# Estimates from a network trained on simulations (not simulated directly)

crystal  symmetry  functional  maximum polar-mode LO frequency ωLO [cm^-1]
RbLuCdTe₃  Cmcm, no. 63  ML-r2SCAN+rVV10 and r2SCAN  171